Estimated by a model fitted to DFT

We ran estimated r2SCAN+rVV10 on Ni(100)/YCu5(10-10) and found that its work of separation is 3.76 J/m².